Machine-learning estimates, not calculations

pyrite CuS2(100) covered by monoclinic Sr2Ru3O10(10-1) was studied in ML-predicted r2SCAN+rVV10, where its work of separation W_sep equals 1.07 J m-2.